Approximate values from a learned model for real and hypothetical materials (not calculations):

We ran ML-r2SCAN+U, with HSE06's ε∞ on Na2CuSiO4 [Pmn21] and found that its low-frequency dielectric constant is 5.97. When PtC4O2N2H10Cl2 [P-1] is calculated with ML-HSE06, the low-frequency dielectric constant is 4.05.